In place of calculations or measurements, all entries below give a machine-learned model's estimate of what the named method would yield. Some random noise has been added.

Result for tin on a host lattice site at the boundary between Ge(110) and a film of ZrSi (remark: an idealized interface), ML-r2SCAN meta-GGA level, minimum segregation energy (interface minus semiconductor interior, at the most favourable site): about -0.3 eV.
The ML-HSE06 hybrid DFT value of the association energy (neutral defects, energy cost of separating the pair) for a nearest-neighbor Li(i)–Au(i) pair in indium gallium zinc oxide InGaZnO4 (No. 10, chemically ordered alloy) is 1.2 eV.
At the ML-r2SCAN meta-GGA level, the segregation energy per atom (most stable interface position minus a position inside the semiconductor) for beryllium on a host lattice site at the Y2In (relaxed from COD 1539401)/Si(111) interface (remark: an idealized interface) is -2.26 eV.
The ML-r2SCAN meta-GGA number for the segregation energy (energy change on moving the dopant from inside the semiconductor to its most stable interface site) of one oxygen atom in an interstitial position placed at the YB2-on-Si(111) interface (remark: an idealized interface) is -1.7 eV.
If you need the segregation energy (final minus initial energy as the dopant leaves the semiconductor interior for the best interface site) for interstitial carbon at the plane of contact between LaSi2 and Ge(001) (remark: an idealized interface), ML-r2SCAN meta-GGA gives about -2.3 eV.
Within ML-HSE06 hybrid DFT, the binding energy (neutral defects, positive if bound) for an antimony–platinum defect pair (Sb_B–Pt_i) in zinc-blende boron nitride comes to about 2.3 eV.
The ML-r2SCAN meta-GGA data give the relaxed separation work (lower of the values for leaving the impurity on the film or on the substrate) for TiB(210) (FeB type) covered first with 0.44 ML of boron and then with Ti(0001) (remark: not checked against measurements) as 4.8 J/m².
Our ML-HSE06 hybrid DFT estimate of the binding energy for neutral defects (energy released on pairing) for a vacancy of O next to Ag on Hf's site in HfO2 (Pca21) is 6.3 eV.
If ML-r2SCAN meta-GGA is used for the Mo(110)/ZrO2(210) (polar orthorhombic hafnia structure) junction incorporating 0.50 ML of chlorine (remark: not checked against measurements), the resulting separation energy per unit area (after relaxation, impurity kept on the side that minimizes the energy) is 0.2 J/m².
Our ML-r2SCAN+rVV10 estimate of the relaxed work of adhesion for an interface holding a sheet density of 1.3e15 silicon atoms per cm² between Cd(0001) and B-terminated AlB2(0001) (aluminium diboride type) (remark: this method has passed no lab check, and failed one on pairs that react) is about 0.72 J/m².
Result for hafnium at an interstitial site at the interface that Si(001) forms with ZrGe2 (C49) (remark: an idealized interface), ML-r2SCAN meta-GGA level, interface segregation energy: -2.57 eV.
